None of the values below was calculated or measured; each is a machine-learned estimate of what the named method would yield. Some random noise has been added.

The ML-predicted HSE06 value of the pair binding energy for a complex of one Nb atom in place of a host Ge atom and the F_i defect at nearest-neighbour separation in Ge (Fd-3m) (remark: all defects neutral) is about 2.0 eV.
The ML-predicted HSE06 value of the neutral binding energy (referenced to the two isolated neutral defects, positive if pairing is favoured) for an extra Co atom between lattice sites immediately neighbouring a single Ta interstitial in SiGe, ordered as zinc blende (the real alloy is random) is about 1.4 eV.
For a system consisting of the B_Ge substitutional defect and substitutional vanadium on the Ge site side by side in Ge, the ML-predicted HSE06 neutral-pair binding energy (positive when the pair is more stable than its separate neutral parts) is about 0.5 eV.
For the 1NN complex of the F-on-Si substitution with one Li atom in place of a host Si atom in SiGe, ordered as zinc blende (the real alloy is random), ML-predicted HSE06 gives the defect-pair binding energy (all species neutral, positive for attraction) as 1.7 eV.
